Crystal; Method; Remark; Result
CaxPb1−xHfO3 (x = 0.5)/YScxLu1−xO3 (x = 0.5), coherently strained to (001)-oriented PrScO3; an ML model of a dielectric-dependent hybrid + spin-orbit coupling; this method failed a lab check; ΔEc (YSc0.5Lu0.5O3 relative to Ca0.5Pb0.5HfO3) 1.49 eV
film of Pbcn BiVO4(001) on P41212 TeO2(101), fit 2; ML-r2SCAN+rVV10; this method failed a lab check; interfacial work of separation 0.60 J/m²
GaSb/In0.375Al0.625As0.8125Sb0.1875, coherently strained to (001)-oriented Zn0.8125Mg0.1875Te; ML-HSE06 + spin-orbit coupling; this method failed a lab check; ΔEv (GaSb relative to In0.375Al0.625As0.8125Sb0.1875) 0.59 eV
Fddd TiSi2(010) on top of R-3 CaPdF6(01-12); ML-r2SCAN+rVV10 with HSE06 band edges; this method failed a lab check; Ec − EF at the interface 0.95 eV